Zn₃AgSc₄ (space group No. 123) was studied in ML-r2SCAN, where its rigidity modulus equals 45.1 GPa. Within ML-r2SCAN+rVV10, Sn₂Li₂Sb₄S₁₁ (space group No. 216) is found to have a rigidity modulus of 15.5 GPa. YGa₃Sn₃Sb₇Ru₆ (space group No. 115) was studied in ML-r2SCAN, where its rigidity modulus equals 71 GPa. Be4Zn2Cu5Ag19N4 (space group P4/mmm) was studied in ML-r2SCAN, where its rigidity modulus equals 36.7 GPa.